Estimates, from a fitted model

Columns: ML-estimated bulk modulus [GPa]; ML-estimated volume per atom V₀ [Å³/atom]
Y$_{5}$Zr$_{3}$N$_{8}$ 190 13.34
CsAgF$_{2}$ 32 21.7
Fm-3m Zn2NF 120 11.61
SnBi$_{6}$Se$_{10}$ 43 28.2
CeGaSb$_{5}$ 54 27.7
HfAl$_{2}$O$_{5}$ 180 10.72
O$_{0.97}$S$_{0.03}$ 6.9 14.61
Cu$_{5}$La 90 15.86
B$_{4}$H$_{4}$BrNO$_{6}$ (P6/mmm, No. 191) 30 10.56
CoZr$_{2}$O$_{5}$ 160 12.10
Si$_{0.8}$Ge$_{0.2}$C$_{1.017}$Ga$_{0.015}$ 210 10.72
ZrN$_{2}$ 280 10.11
Fe$_{2}$P$_{5}$ 150 13.49
Sr$_{0.0036}$Ca$_{0.95}$Mn$_{0.0414}$Zn$_{0.005}$CO$_{3}$ (R$\bar{3}$c, No. 167) 80 11.84
Pr$_{2}$MgO$_{4}$ 140 13.42
FeCO3F 60 11.34
Ho$_{2}$Zr$_{2}$O$_{7}$ (Fd$\bar{3}$m, No. 227) 170 13.06
Mg$_{6}$P$_{7}$ 61 19.74
GdAl$_{8}$V$_{4}$ 110 16.06
GdHf 59 27.4
Ni$_{2}$Mo$_{3}$C$_{0.06}$N$_{0.94}$ 340 12.13
Ga$_{2}$SiW$_{2}$ 180 15.03
Cs2Zn11P8 46 20.8
CSi$_{2}$ 170 12.48